SrCa4La2Pd2 (R3, #146) was studied in ML-r²SCAN, where its estimated band gap equals 0.00 eV. Fe2NiSi3 (P212121) was studied in ML-r²SCAN, where its estimated band gap equals 0.00 eV. Within ML-r²SCAN, ZrTaCuSi (Pmmm, #47) is found to have an estimated band gap of 0.00 eV. Within ML-r²SCAN, CoSn2Si2 (Pmmn, #59) is found to have an estimated band gap of 0.00 eV. La2ScZrO (P4/mmm, #123) was studied in ML-r²SCAN, where its estimated band gap equals 0.00 eV. W3MoN6 (P6_3/mcm, #193) was studied in ML-PBEsol, where its estimated band gap equals 0.00 eV. Within ML-r2SCAN+rVV10, Na3Li3ZnSi3Po8Te2 (C2, #5) is found to have an estimated band gap of 1.32 eV. Pd8SbAs2 (C2/m, #12) was studied in ML-r²SCAN, where its estimated band gap equals 0.00 eV. Ti6Nb5Rh (Cmmm) was studied in ML-r²SCAN, where its estimated band gap equals 0.00 eV. Ni2AuZn4 (I4/mmm, #139) was studied in ML-LDA, where its estimated band gap equals 0.00 eV. Within ML-r²SCAN, Ru2PdPt8 (C2/m) is found to have an estimated band gap of 0.00 eV. CuSc2Se4 (Fd-3m, #227) was studied in ML-r2SCANh, where its estimated band gap equals 0.00 eV. YNb2H2Cl5O4 (P321, #150) was studied in ML-r2SCAN+rVV10, where its estimated band gap equals 1.78 eV. Within ML-r²SCAN, NaIrBe2 (Fm-3m, #225) is found to have an estimated band gap of 0.00 eV. Within ML-r2SCAN+rVV10, Cr3Nb5Se20 (P1, #1) is found to have an estimated band gap of 0.00 eV. SrSc2Mo2Sb (R-3m) was studied in ML-r²SCAN, where its estimated band gap equals 0.00 eV.